ML estimates for materials that may not exist (not calculations).

Q: What does ML-r²SCAN give for Nb<sub>11</sub>Al<sub>4</sub> (space group P2/m)?
A: The shear modulus is 69 GPa.